Estimated by a model fitted to DFT

orthorhombic FeAl₃Si₂ (100)/cubic MgPd (100) by ML-predicted r2SCAN+rVV10 -> separation work 3.57 J/m²
WC-type MoP (101̄0)/trigonal Co₂AlSi₂ (112̄0) by ML-predicted r2SCAN+rVV10 -> separation work 2.55 J/m²
rhombohedral B₁₃C₂ (011̄2)/cubic NiAl (110) by ML-predicted r2SCAN+rVV10 -> separation work 3.11 J/m²
R-3m PdCoO2(0001) on Fm-3m NaCl(100) by ML-predicted r2SCAN+rVV10 (remark: this method failed a lab check: work of separation) -> separation work 0.99 J/m²
orthorhombic CaAg (001)/cubic ScPd₃ (111) by ML-predicted r2SCAN+rVV10 -> separation work 2.35 J/m²
Y (0001)–Mo-terminated Mo₃Si (110) interface by ML-predicted r2SCAN+rVV10 (remark: this method has passed no lab check, and failed one on pairs that react) -> ideal work of separation (W_sep) 3.48 J/m²
tetragonal Ni₃P (100)/fcc Au (110) by ML-predicted r2SCAN+rVV10 -> separation work 2.65 J/m²
CsCl-type HoHg (100)/orthorhombic Zr₃AlN (010) by ML-predicted r2SCAN+rVV10 -> separation work 3.19 J/m²